# Output of a DFT surrogate for materials that may not exist

Compound, Method, Electron barrier [eV]
Ga(010) on Sc2O3(110) (bixbyite structure), ML-r2SCAN+rVV10 with HSE06 band edges, 2.06
LiNbO3(11−20) covered by CuZn(110), ML-r2SCAN+rVV10 with HSE06 band edges, 0.75
BaO(001) covered by Ir(111), ML-r2SCAN+rVV10 with HSE06 band edges, 2.08
CdF2(110) covered by Sn(100), ML-r2SCAN+rVV10 with HSE06 band edges, 0.45
Tl(0001) on BaO(001) (rock salt structure), ML-r2SCAN+rVV10 with HSE06 band edges, 1.44
Pt3Sn(111) on AlPO4(10−12) (berlinite structure), ML-r2SCAN+rVV10 with HSE06 band edges, 3.52
Na(110) on LiNbO3(11−20) (lithium niobate structure), ML-r2SCAN+rVV10 with HSE06 band edges, 0.30
SrF2(111) covered by CuZn(110), ML-r2SCAN+rVV10 with HSE06 band edges, 3.59
LiTaO3(11−20) covered by Ni(111), ML-r2SCAN+rVV10 with HSE06 band edges, 1.56
Nb2O5(100) covered by AgMg(110), ML-r2SCAN+rVV10 with HSE06 band edges, 0.35
Al-terminated LiAlO2(101) covered by Ta(110), ML-r2SCAN+rVV10 with HSE06 band edges, 2.64
MgF2(101) covered by Ru(0001), ML-r2SCAN+rVV10 with HSE06 band edges, 3.40
Ti(0001) on ZrO2(001) (baddeleyite structure), ML-r2SCAN+rVV10 with HSE06 band edges, 0.83
NaCl(001) covered by Ir(001), ML-r2SCAN+rVV10 with HSE06 band edges, 3.17
MgO(110) covered by CuPd(110), ML-r2SCAN+rVV10 with HSE06 band edges, 3.47
ZnO(10−10) covered by V(110), ML-r2SCAN+rVV10 with HSE06 band edges, -0.29
CaF2(110) covered by Sn(100), ML-r2SCAN+rVV10 with HSE06 band edges, 4.35
YPO4(100) covered by CoAl(110), ML-r2SCAN+rVV10 with HSE06 band edges, 3.53
polar orthorhombic hafnia-type ZrO2(210) covered by La(111), ML-r2SCAN+rVV10 with HSE06 band edges, 0.97
BaF2(111) covered by Ta(110), ML-r2SCAN+rVV10 with HSE06 band edges, 2.36
Ta2O5(111) covered by Ni(001), ML-r2SCAN+rVV10 with HSE06 band edges, 1.11
Nb(110) on MgAl2O4(001) (spinel structure), ML-r2SCAN+rVV10 with HSE06 band edges, 2.55
MgCO3(10−14) covered by Hf(0001), ML-r2SCAN+rVV10 with HSE06 band edges, 2.07
Ta2O5(100) covered by Ir(001), ML-r2SCAN+rVV10 with HSE06 band edges, 1.53